# Properties predicted by machine learning for materials that may not exist

ML-HSE predicts that Ge on In's site in InGaN2 (I-42d) (remark: further charges may be stable) has a trap level E_t − E_v (+/0) of 1.51 eV.
ML-r2SCAN+rVV10 gives AgAlSe2(101)/AuSn4(010), fit 3 (remark: this method failed a lab check) a separation work of 0.65 J/m2.
ML-r²SCAN gives monoclinic Co3ZnVTa (P2/c, No. 13) a plasma frequency of 2.38 eV.
ML-r²SCAN gives amorphous Fe58Ti24Zr18 (remark: a learned potential made the glass; the modulus is about 15% above a fully relaxed glass's) a Young's modulus E of 103 GPa.
ML-r2SCAN with HSE06 band edges predicts that Zr2Pd on CdTe(001) (remark: this method failed a lab check) has an n-type barrier height of 0.31 eV.
ML-r2SCAN+U+rVV10 and HSE06 gives tetragonal CdCuF4 (I4/mcm, No. 140) a static ε_r of 6.8.
ML-r²SCAN predicts that hexagonal Ga3Ti5Zr5As3 (P-62m, No. 189) has a plasma frequency of 2.10 eV.
ML-r2SCAN+rVV10 gives triclinic In13Dy6GdTe3Se27 (P-1, No. 2) a modulus of elasticity in shear of 21.3 GPa.
ML-r2SCAN with HSE06 band edges predicts that O vacancy in Yb4Zr3O12 (P1) (remark: further charges may be stable) has a trap level E_t − E_v (+/0) of 3.79 eV.
ML-r2SCAN+rVV10 predicts that the Ir(001)/WSi-ended W5Si3(110) interface (remark: this method failed a lab check) has an ideal work of separation (W_sep) of 5.94 J/m2.
ML-r2SCAN+rVV10 predicts that melt-quenched amorphous indium silicon oxide (In0.83Si0.17O1.585) (remark: a learned potential made the glass) has a ρ of 6.16 g cm⁻³.
ML-r2SCAN+rVV10 predicts that BiInTe3 (P21/m) has a valence-band hole effective mass of 0.67 mₑ.